Neural-network predictions for possibly hypothetical materials (not first-principles results).

ML-DFT-r2SCAN run on Si(111) contacted by Ni₂Ge, with interfacial Pt finished: interface energy per unit area = -0.28 J/m^2
ML-BEEF-vdW, on RPBE's structures run on As1 Li3 Se4(110) surface (space group P-43m) finished: E_ads(H) from BEEF-vdW = 0.38 eV
ML-DFT-r2SCAN run on Ca1 O6 Ru1 Sr3(11-20) surface (space group R-3c), from the bulk band edges finished: ionization potential (IP) = 2.32 eV
ML-DFT-r2SCAN run on Ag2 Co2 Cs5 La2 O5 (space group Amm2) finished: incompressibility = 28.6 GPa
ML-DFT-r2SCAN run on Na-doped Al at 700 K finished: grain boundary segregation free energy = -0.77 eV
ML-r2SCAN+rVV10 run on Mg2 Na2 S3 (space group Cm) finished: m_h = 1.91 m₀
ML-r2SCAN+rVV10 with HSE06 band edges run on HfN(100)/single-layer α-In₂Se₃ (octahedral In down) contact (remark: this method failed a lab check) finished: Schottky barrier to the conduction band = -0.43 eV
ML-r2SCAN+rVV10 run on VP(10-10)/TaP(101) junction, fit 2 (remark: this method failed a lab check) finished: work of separation per unit area = 2.67 J/m^2
ML-DFT-r2SCAN run on Nb1 W4(10-10) surface (space group R-3m) finished: work function Φ = 4.11 eV
ML-r2SCAN+rVV10 run on Mg3 Te4 Zn1 (space group P-43m), pair of Zn_Mg and Mg_Zn antisite defects, charge: 0 finished: site-exchange energy for two neighboring atoms = -0.02 eV
ML-DFT-r2SCAN run on Pt1 Rh1 Ti2 (space group P3) finished: plasma energy ħω_p = 1.94 eV
ML-r2SCAN+D3 run on SbTeSe glass (atomic ratio Sb:Te:Se = 35:52:13) (remark: a learned potential made the glass) finished: formation energy = -0.03 eV per atom